Surrogate-model predictions

surrogate HSE06 gives a nearest-neighbor pair of substitutional Pt on the Si sublattice and a Ge_Si substitution in 4H-SiC (remark: shallow levels aren't counted) a (+1/0) level measured from the valence band maximum of 0.34 eV.

ML-HSE06 gives one Na atom in an interstitial position directly beside Sc substituting for Si in β-Si3N4 [P63/m] (remark: shallow levels aren't counted) a +1/0 ionization level above the VBM of 0.09 eV.

ML-HSE06 predicts that Mg occupying one C site and a single Co interstitial side by side in diamond (remark: shallow levels aren't counted) has a +1/0 thermodynamic level (from VBM) of 1.6 eV.

surrogate HSE06 gives substitutional Ca on the Hf sublattice next to substitutional Te on the O sublattice in HfZrO4 [Pc] (an ordered alloy) (remark: shallow levels aren't counted) a position of the +2/0 level above the VBM of 1.74 eV.

ML-estimated HSE06 predicts that Lu in place of one Hf atom paired with Sc replacing a Hf atom in ferroelectric orthorhombic HfO2 (remark: shallow levels aren't counted) has a position of the +2/+1 level above the VBM of 0.41 eV.

ML-estimated HSE06 predicts that germanium replacing a gallium atom paired with a Li_i interstitial in wurtzite GaN [P63mc] (remark: shallow levels aren't counted) has a position of the +2/0 level above the VBM of 3.19 eV.

ML-predicted HSE06 gives the first-neighbour pair formed by Y on the In sublattice and N at a site normally held by O in bixbyite In2O3 (remark: shallow levels aren't counted) a transition level above valence band (0/-1) of 2.04 eV.

surrogate HSE06 gives one O atom in place of a host Si atom and one Mn atom in an interstitial position on neighbouring sites in diamond cubic Si (remark: shallow levels aren't counted) a ε(+1/0) above the valence band maximum of 0.89 eV.